Properties predicted by machine learning for real and hypothetical materials (not calculations).

Within ML-r2SCAN meta-GGA, the (021) Zn16HfTi7O32 surface in C2/m is found to have a specific surface energy of 1.10 J/m^2.
Within ML-r2SCAN meta-GGA, the (100) surface of ZrSn2 in I4/mcm is found to have a specific surface energy of 1.10 J/m^2.
Within ML-r2SCAN meta-GGA, the (10-2) Gd(NO3)3 surface in P2_1/c is found to have a specific surface energy of 0.21 J/m^2.
Within ML-r2SCAN meta-GGA, the (101) Cu5ZnAl4 surface in P4/mmm is found to have a specific surface energy of 1.29 J/m^2.
the (121) Ti5Al2Ga3Ag2Sn6 surface in I4/m was studied in ML-r²SCAN+rVV10, where its specific surface energy equals 1.28 J/m^2.
Within ML-r2SCAN meta-GGA, the (100) GaYO3 surface in P2/c is found to have a specific surface energy of 1.00 J/m^2.
the (01-12) H9C8N3 surface in R-3c was studied in ML-r²SCAN+rVV10, where its specific surface energy equals 0.13 J/m^2.
the (100) CsCdAsSe3 surface in P2_1/c was studied in ML-r²SCAN+rVV10, where its specific surface energy equals 0.24 J/m^2.